Estimated by a model fitted to DFT

When I-42d ZnCN2(110) on Fddd Ag2SeO4(011) is calculated with estimated r2SCAN+rVV10, the work of separation is 0.81 J/m². When hexagonal Tm(10-10) with a tetragonal TaP(001) overlayer is calculated with estimated r2SCAN+rVV10, the work of separation is 3.74 J/m².